Learned estimates of DFT results for real and hypothetical materials:

| compound | symmetry | functional | result |
|---|---|---|---|
| RbBiS<sub>2</sub> | R-3m | ML-r²SCAN and r²SCAN+rVV10 | ε(0) 45.2 |
| AgRhS<sub>2</sub> | R-3m | ML-HSE06 | high-frequency dielectric constant ε<sub>∞</sub> 9.6 |